Approximate values from a learned model for possibly hypothetical materials (not first-principles results)

FeSrBa2O6 (Fm-3m)
functional: ML-r2SCAN+U
vibrational free energy at 1000 K: -309 meV/atom

Ba2Sr4PI3N2 (P21)
functional: ML-r2SCAN
vibrational free energy at 1000 K: -476 meV/atom

C10H8MnN6O4S2 (P-1)
functional: ML-r2SCAN+rVV10
vibrational free energy at 1000 K: -26 meV/atom

VB2O4 (C2/c)
functional: ML-r2SCAN+U
vibrational free energy at 1000 K: -53 meV/atom

C4Cs10CdCl4F6N2 (C2/c)
functional: ML-r2SCAN+rVV10
vibrational free energy at 1000 K: -444 meV/atom

Nb5Sb4 (I4/m)
functional: ML-r2SCAN
vibrational free energy at 1000 K: -400 meV/atom

CaGeB2Te6 (R-3)
functional: ML-r2SCAN
vibrational free energy at 1000 K: -444 meV/atom

Cd3S2Se (P-3m1)
functional: ML-r2SCAN+rVV10
vibrational free energy at 1000 K: -463 meV/atom